Surrogate-model predictions

ML-predicted hybrid DFT (HSE06) gives As on Ti's site next to interstitial Cu in anatase TiO2 (I41/amd) (remark: shallow levels aren't counted) a (0/2+) level relative to the valence band maximum of 3.18 eV.